Estimates from a network trained on simulations for known or invented materials (not simulated directly):

| Compound | Symmetry | System | Method | Remark | Result |
|---|---|---|---|---|---|
| amorphous SiO2–Tl3Al interface | - | - | ML-r²SCAN | a learned potential made the glass; this method failed a lab check | effective work function 3.72 eV |
| GeC6As2H18Cl4 | P21/c | (11-2) surface | ML-r²SCAN+rVV10 | - | surface energy 0.14 J/m2 |